compound & method & remark & n-type barrier height [eV] \\
\hline
MAX-phase Ti$_2$GaN(0001)/trigonal MgO$_2$H$_2$(0001) interface & ML-r2SCAN+rVV10 with HSE06 band edges & this method failed a lab check & 2.69 \\